A fitted model's guesses for real and hypothetical materials:

Q: What does ML-r²SCAN give for Rb3HfNbSi3O12 (Cm)?
A: The clamped-ion permittivity ε_∞ computed with the r2SCAN functional is 3.05.

Task: estimate the ML-r²SCAN result for a solid solution of ruthenium in titanium at a temperature of 650 K.
Answer: Gibbs energy of GB segregation -0.54 eV

Q: What does ML-r²SCAN+rVV10 give for MgCdTeSe (I212121)?
A: The G is 14.3 GPa.

Q: What does ML-HSE give for tetragonal Li₃₁GdPO₈Cl₁₅ (P4mm)?
A: The predicted energy band gap is 3.06 eV.

Q: What does ML-r²SCAN+rVV10 give for cubic Ca₃PbSe₄ (Pm3̄m)?
A: The formation enthalpy is -1.91 eV atom⁻¹.

Task: estimate the ML-r²SCAN result for the (130) surface of SnZr4N6 (Cmcm).
Answer: E_surf 1.30 J/m^2

Task: estimate the ML-r²SCAN result for orthorhombic ZrTaGe₃Te (Amm2).
Answer: predicted energy band gap 0.00 eV

Q: What does ML-HSE give for an Ir-on-S substitution (Ir_S) in sinnerite (Cu₆As₄S₉) (remark: further charges may be stable)?
A: The (0/−) level relative to the valence band maximum is 0.28 eV.

Q: What does ML-r²SCAN give for tetragonal Sc₄ZnPt₅ (P4/mmm)?
A: The plasma energy ħω_p is 6.09 eV.

Task: estimate the ML-r²SCAN result for the (210) surface plane of cubic V₃Os (Pm3̄n).
Answer: E_surf 3.34 J/m^2

Task: estimate the ML-r²SCAN result for a-SiO₂ with a Pb₃Be metal gate (remark: a learned potential made the glass; this method failed a lab check).
Answer: EWF 3.88 eV

Task: estimate the ML-r²SCAN result for tetragonal K₂Be₂O₃ (I4/mcm).
Answer: effective mass of electrons 0.51 m_e

Q: What does ML-r²SCAN+rVV10 give for the (121) surface plane of orthorhombic Y₂CdSe₄ (Imma)?
A: The E_surf is 0.67 J/m^2.

Task: estimate the ML-r²SCAN+rVV10 result for 1L-GaSe on a Ru(112̄0) electrode.
Answer: ideal work of separation (unrelaxed) 1.56 J/m^2

Q: What does ML-QSGW give for hexagonal Li₄MgN₂ (P6₃mc)?
A: The predicted energy band gap is 4.24 eV.

Q: What does ML-r²SCAN give for the (0001) surface plane of trigonal Ga₂Al₄O₇ (P3̄)?
A: The E_surf is 0.13 J/m^2.

Q: What does ML-r²SCAN give for tetragonal Ti₅TaRu₄ (P4/mmm)?
A: The formation enthalpy is -0.67 eV atom⁻¹.

Task: estimate the ML-HSE result for tetragonal Mg₃₀ZnCoO₃₂ (P4/mmm).
Answer: ion-clamped dielectric constant 3.04

Task: estimate the ML-r²SCAN result for the (310) surface plane of cubic Ti₃AsLi₄ (Pm3̄m).
Answer: E_surf 1.04 J/m^2

Task: estimate the ML-HSE result for monoclinic K₂Y₂Nb₂In₃Ni₄Sn₄ (P2₁).
Answer: predicted energy band gap 0.00 eV

Task: estimate the ML-HSE result for orthorhombic LiMn₅Cu₂Te₉ (Cmcm).
Answer: predicted energy band gap 0.00 eV

Q: What does ML-r²SCAN+rVV10 with HSE06 band edges give for the hexagonal La(0001)/Tb₂O₂Te(103) interface (remark: this method failed a lab check; 4f levels left out)?
A: The Φ_Bn is 0.11 eV.

Q: What does ML-r²SCAN give for amorphous molybdenum-germanium-silicon (72 at.% Mo, 17 at.% Ge and 11 at.% Si) (remark: a learned potential made the glass)?
A: The mass density is 8.97 g/cc.

Q: What does ML-r²SCAN give for Ni6Cu3Ga2Si (Immm)?
A: The G is 69 GPa.

Task: estimate the ML-r²SCAN result for orthorhombic Sr₂PtC (Cmcm).
Answer: formation enthalpy -0.42 eV atom⁻¹

Q: What does ML-r²SCAN give for a RhGe contact on AlP(110)?
A: The specific interfacial energy is 0.97 J/m^2.

Task: estimate the ML-r²SCAN result for monoclinic Hf₅Ti₃₅Ge₁₂N₁₂ (C2).
Answer: plasma energy ħω_p 1.78 eV

Task: estimate the ML-r²SCAN result for triclinic Mg₄Ta₃Ga₂O₁₂ (P1).
Answer: bulk modulus K 106 GPa

Q: What does ML-r²SCAN+rVV10 give for InP(110) on a SrMg₂As₂(0001) substrate (remark: this method failed a lab check)?
A: The interfacial work of separation is 0.82 J/m^2.

Q: What does ML-r²SCAN give for the (213) surface of Pd5AlSe2 (I4/mmm)?
A: The E_surf is 0.75 J/m^2.

Task: estimate the ML-r²SCAN+rVV10 with HSE06 band edges result for Ca on Na's site in Na2Se (Fm-3m) (remark: further charges may be stable).
Answer: (+/0) level relative to the valence band maximum 2.95 eV

Task: estimate the ML-r²SCAN+U result for triclinic MnTe₇Se₈O₃₂ (P1) (300 K).
Answer: monoisotopic lattice thermal conductivity 1.36 W/mK